Surrogate-model predictions

surrogate HSE06 gives a Na atom at an interstitial site beside a Sc_In substitution in bixbyite In2O3 a complex binding energy with E_F at mid-gap of 0.12 eV.
estimated HSE06 predicts that Re at a site normally held by In immediately neighbouring a single In vacancy in In0.5Ga0.5As, with In and Ga in alternate (001) planes (the real alloy is mostly random) (remark: shallow levels aren't counted) has a transition level for +1/0 relative to the VBM of 0.02 eV.
ML-predicted HSE06 predicts that the Si_C-Te_Si complex in 4H-SiC has a binding energy for Si_C(0) + Te_Si(+2) → Si_C–Te_Si(+2) of 0.53 eV.
ML-HSE06 gives the Hf-on-Ga substitution next to an extra Ga atom between lattice sites in wurtzite GaN a binding energy for Hf_Ga(+1) + Ga_i(+3) → Hf_Ga–Ga_i(+4) of -1.05 eV.
ML-estimated HSE06 predicts that a Cr interstitial next to interstitial Li in monoclinic HfO2 (remark: shallow levels aren't counted) has a transition level above valence band (+1/0) of 4.57 eV.
surrogate r2SCAN gives interstitial Al diffusion in ZrO2 (P21/c) (monoclinic, charge +3) a migration barrier of 2.25 eV.
ML-estimated HSE06 gives a nearest-neighbor pair of substitutional tellurium on the oxygen sublattice and a F_O substitution in wurtzite ZnO (P63mc) a reaction energy gain for F_O(+1) + Te_O(0) → F_O–Te_O(+1) of 0.19 eV.
estimated HSE06 predicts that cadmium on the aluminum site paired with molybdenum on the aluminum site in α-Al2O3 has an energy lowering upon pairing, Cd_Al(-1) + Mo_Al(+2) → Cd_Al–Mo_Al(+1) of 1.05 eV.